According to an ML model of a dielectric-dependent hybrid+SOC, the junction between BaZrO3 and LaInO3, (001) orientation, at the in-plane lattice constant of LaScO3 (remark: this method failed a lab check) has a VBM of BaZrO3 relative to LaInO3 of -0.53 eV. At the ML-r²SCAN+D3 level, a-As16Ga3Ge34S42Se5 (remark: a learned potential made the glass) shows a formation energy per atom of -0.16 eV/atom. According to ML-r²SCAN+rVV10, the (110) surface of NaIn3GaP3SeS (space group Imm2) has a surface energy γ of 0.71 J m⁻². According to ML-HSE06+SOC, the junction between In0.1875Al0.8125Sb and InP0.625Sb0.375, (001) orientation, at the in-plane lattice constant of InAs (remark: this method failed a lab check) has a VBM of In0.1875Al0.8125Sb relative to InP0.625Sb0.375 of 0.17 eV. According to ML-r²SCAN with hybrid band edges, the a-Zn0.9Hf0.1O1.1–4H-SiC interface (remark: a learned potential made the glass; this method failed a lab check) has a CBM of Zn0.9Hf0.1O1.1 relative to 4H-SiC of -1.62 eV. According to ML-r²SCAN with hybrid band edges, the a-Al0.7Zn0.3O1.35–In2AsP interface (remark: a learned potential made the glass; this method failed a lab check) has a CBM of Al0.7Zn0.3O1.35 relative to In2AsP of 2.34 eV. At the ML-r²SCAN level, tetragonal GaCoMg2Sr (space group P4/mmm, tetragonal) shows an ωp of 2.23 eV. According to ML-HSE06, PdNbO4 (space group Cc) has an estimated Eg of 1.54 eV. At the ML-r²SCAN level, orthorhombic Re2W5C7 (space group Amm2, orthorhombic) shows a bulk modulus B0 of 367 GPa. According to ML-r²SCAN with HSE06 band edges, a ScGa2/InAlP2(001) Schottky junction (remark: this method failed a lab check) has a barrier height ΦBn of 0.89 eV. At the ML-r²SCAN level, a-SiO2/a-HfO2 (oxide layer: 50% Ga + 50% Sn) (remark: a learned potential made the glass; this method failed a lab check; the HfO2 is largely crystalline) shows a ΔVT of 0.045 V. At the ML-r²SCAN with HSE06's shift level, a-Hf0.76Zr0.17Y0.07OxNy (N/(N+O) = 0.07) (remark: a learned potential made the glass; this method failed a lab check) shows an estimated Tauc band gap of 4.40 eV. According to ML-r²SCAN+rVV10, tetragonal Ac12GeBi3Te8 (space group I4/mmm, tetragonal) has a G of 26.8 GPa. At the ML-r²SCAN level, cubic MnGa2O4 (manganese gallate) (space group I-43m, cubic) shows an electron effective mass of 0.36 mₑ. According to ML-r²SCAN, monoclinic Au4CaP2 (space group P21/c, monoclinic) has a bulk modulus B0 of 88 GPa. At the ML-r²SCAN+rVV10 with HSE06 band edges level, an As self-interstitial in triclinic InAgSi2As4 (space group P1, triclinic) (remark: further charges may be stable) shows a (+1/0) donor level above the valence band of 0.53 eV.